Approximate values from a learned model for real and hypothetical materials (not calculations)

Q: What does ML-r2SCAN give for HfZrCo4Sn4W2 (space group P-1)?
A: The modulus of elasticity in shear is 77 GPa.

Q: What does ML-r2SCAN give for CrPt6Bi (space group P4/mmm)?
A: The modulus of elasticity in shear is 49.0 GPa.